Predictions of a model fitted to DFT (not first-principles results):

Compound & Symmetry & Functional & Hole effective mass [m_0] \\
\hline
CsPBa2Cl8 & R-3 & ML-r2SCAN+rVV10 & 7.9 \\
monoclinic Sn$_5$PbS$_6$ & P2$_1$ & ML-r2SCAN+rVV10 & 0.44 \\
CuGaI3Br & P1 & ML-r2SCAN+rVV10 & 2.19 \\
monoclinic NiV$_2$O$_6$ & C2/c & ML-r2SCAN+U & 5.4 \\
orthorhombic SrAs$_2$Pb$_7$O$_{13}$ & Fmmm & ML-r2SCAN+rVV10 & 1.84 \\
triclinic C$_{24}$H$_{16}$AlN$_{10}$Se$_2$ & P-1 & ML-r2SCAN+rVV10 & 5.7 \\
triclinic K$_4$Rb$_8$H$_{24}$Ir$_3$Au & P-1 & ML-r2SCAN & 39 \\
orthorhombic LaScTa4O13 & Pnma, #62 & ML-r2SCAN+rVV10 & 3.3 \\
monoclinic CsRbBa$_4$As$_3$Au & P2$_1$ & ML-r2SCAN+rVV10 & 2.08 \\
NaYI4 & P2/c & ML-r2SCAN & 1.63 \\
monoclinic Te$_2$POF$_5$ & Pm & ML-r2SCAN+rVV10 & 1.49 \\
NaGaCr4S8 & F-43m & ML-r2SCAN & 4.7 \\
monoclinic Al$_3$HfCl$_7$ & Cm & ML-r2SCAN+U & 1.47 \\
cubic SrCd$_3$Ti$_4$O$_{12}$ & Im-3 & ML-r2SCAN & 1.96 \\
monoclinic FeOsTe$_4$ & P2/m & ML-r2SCAN & 0.55 \\
triclinic IrGe$_3$P$_2$ & P1 & ML-r2SCAN & 0.40 \\
cubic ScHO & F-43m & ML-r2SCAN & 1.16 \\
monoclinic YTl$_2$Ag$_6$SF$_{13}$ & P2$_1$/m & ML-r2SCAN & 4.1 \\
monoclinic Ba(IO$_3$)$_2$ & C2/c & ML-r2SCAN & 3.8 \\
monoclinic Li$_2$Ba$_2$NpS$_5$ & C2/m & ML-r2SCAN & 3.6 \\
orthorhombic Fr$_2$SbSeCl$_5$ & Cmmm & ML-r2SCAN+rVV10 & 1.52 \\
trigonal RbGeSbBr$_6$ & P312 & ML-r2SCAN+rVV10 & 8.9 \\
NaLaGeSe4 & P21 & ML-r2SCAN+rVV10 & 0.81 \\
tetragonal Na$_2$KMg$_3$H$_9$ & I4/m & ML-r2SCAN & 1.41 \\